Estimated by a model fitted to DFT

formula, method, remark, work of separation [J/m²]
chalcopyrite ZnSnSb₂(101) on top of cubic TbNiSb(110), ML-estimated r2SCAN+rVV10, -, 1.36
Sr(111)–N-terminated Ta₂N(0001) interface, ML-estimated r2SCAN+rVV10, "this method has passed no lab check, and failed one on pairs that react", 2.33
Pm-3m TiTc(100) on P-6m2 WN(10-10), ML-estimated r2SCAN+rVV10, -, 3.54
B2 HoRh(100) on top of orthorhombic CrB(111), ML-estimated r2SCAN+rVV10, -, 4.16
orthorhombic Sb₂S₃(100) on top of perovskite LaRhO₃(001), ML-estimated r2SCAN+rVV10, -, 1
orthorhombic TiGe₂(001) on top of L10 MnPt(110), ML-estimated r2SCAN+rVV10, -, 3.2
cubic YMg(111) on top of trigonal SiO₂(101̄0), ML-estimated r2SCAN+rVV10, this method failed a lab check: work of separation, 3.31
fcc Cu(100) on top of tetragonal BiOBr(001), ML-estimated r2SCAN+rVV10, this method failed a lab check: work of separation, 0.49
fcc Cu(110) on top of rhombohedral AgScO₂(0001), ML-estimated r2SCAN+rVV10, this method failed a lab check: work of separation, 2.31
P-6m2 WN(0001) on F-43m ScNiBi(110), ML-estimated r2SCAN+rVV10, this method failed a lab check: work of separation, 3.37
hexagonal Ta₃AlC₂(0001) on top of orthorhombic Pd₇Se₄(110), ML-estimated r2SCAN+rVV10, -, 3.96
B2 HoRh(110) on top of hexagonal Zr(0001), ML-estimated r2SCAN+rVV10, -, 3.23
tetragonal NbPd₃(001) on top of cubic Fe₄N(111), ML-estimated r2SCAN+rVV10, -, 4.61
orthorhombic Y₃Ge₄(001) on top of β′-TaRu(101), ML-estimated r2SCAN+rVV10, -, 3
Fd-3m YNi2(110) on P63mc MgTe(11-20), ML-estimated r2SCAN+rVV10, this method failed a lab check: work of separation, 1.45
orthorhombic ZrSi(010) on top of SiO₂(100) [I4̄2d], ML-estimated r2SCAN+rVV10, this method failed a lab check: work of separation, 1.62